Estimated by a model fitted to DFT

C2/m NbTe2(20-1) on Pnma MoGe2(101) by ML-predicted r2SCAN+rVV10 -> work of interfacial separation 1.08 J m⁻²
Mn₂Au(110) on an YPt₃(110) substrate by ML-predicted r2SCAN+rVV10 -> work of interfacial separation 3.69 J m⁻²